Machine-learning estimates, not calculations

| Compound | Theory | Remark | Work of separation W_sep [J/m²] |
|---|---|---|---|
| Ta(110) on top of NbSi2(0001) (C40 type) | ML-estimated r²SCAN+rVV10 | this method has passed no lab check, and failed one on pairs that react | 5 |
| Cmcm Fe3Al2Si4(010) on Fm-3m MgS(100) | ML-estimated r²SCAN+rVV10 | this method failed a lab check: work of separation | 0.7 |
| CsCl-type HoMg(110)/cubic Na2Se(110) | ML-estimated r²SCAN+rVV10 | this method failed a lab check: work of separation | 0.9 |
| cubic YH2(111)/cubic YSb(100) | ML-estimated r²SCAN+rVV10 | - | 1.3 |
| cubic LaSb(100)/TiAl3-type NbGa3(001) | ML-estimated r²SCAN+rVV10 | - | 1.6 |
| NaCl-type InTe(100)/tetragonal Ti4O5(001) | ML-estimated r²SCAN+rVV10 | - | 1 |
| face-centered cubic Al(110)/orthorhombic CdP2(100) | ML-estimated r²SCAN+rVV10 | this method failed a lab check: work of separation | 0.9 |
| La(111) on top of GaPO4(01−12) (berlinite type) | ML-estimated r²SCAN+rVV10 | this method failed a lab check: a work of adhesion's change between two substrates | 2.5 |
| hexagonal LaZn5(11-21)/cubic NiAl(110) | ML-estimated r²SCAN+rVV10 | - | 2.4 |
| Pm-3m TbHg(100) on Fm-3m KF(100) | ML-estimated r²SCAN+rVV10 | this method failed a lab check: work of separation | 0.8 |
| Tl(0001) on top of BiOCl(001) (matlockite type) | ML-estimated r²SCAN+rVV10 | this method failed a lab check: a work of adhesion's change between two substrates | 0.4 |
| orthorhombic Ti3B4(001)/orthorhombic CrB(111) | ML-estimated r²SCAN+rVV10 | - | 4.2 |
| hexagonal ScTe(10-11)/hexagonal YB2(10-10) | ML-estimated r²SCAN+rVV10 | - | 3.3 |
| hexagonal Zr5Al3C(10-10)/inverse perovskite Ti3AlN(110) | ML-estimated r²SCAN+rVV10 | - | 3.6 |
| cubic TaC(100)/tetragonal AlGaAs2(001) [zincblende (100)] | ML-estimated r²SCAN+rVV10 | this method failed a lab check: work of separation | 0.9 |
| tetragonal CsAgO(100)/zircon-type YVO4(110) | ML-estimated r²SCAN+rVV10 | - | 0.7 |